Properties predicted by machine learning for real and hypothetical materials (not first-principles results):

- AlIr gate on a-ZrO₂: ML-r2SCAN (remark: a learned potential made the glass) work of separation with slabs frozen at the interface geometry 2.7 J/m^2
- La₂Cu₇In₁₂ (space group R3m, no. 160): ML-r2SCAN formation enthalpy -0.2 eV/atom
- BaPd(010) grown on c-BN(110): ML-r2SCAN+rVV10 (remark: this method failed a lab check) work of separation 0.7 J/m^2
- C18H20CuN6O14 (space group P-1): ML-r2SCAN+rVV10 formation enthalpy -0.4 eV/atom
- lithium sulfide (110)/HgCdTe₂(100) [zincblende (110)] heterostructure: ML-r2SCAN+rVV10 with HSE06 band edges ΔE_v (film relative to the substrate) -1.5 eV
- scandium monogermanide/Cd₂SeTe(001) Schottky junction: ML-r2SCAN areal energy density of the interface -0.6 J/m^2
- a-Si₀.₇₂Ta₀.₂₂Y₀.₀₆OxNy (N/(N+O) = 0.11): ML-HSE06 (remark: a learned potential made the glass) estimated electronic band gap taking tail states into account 4.1 eV
- P6/mmm YSi2(10-11) on 6H SiC(0001)B: ML-r2SCAN+rVV10 with HSE06 band edges (remark: this method failed a lab check) n-type barrier height 1.2 eV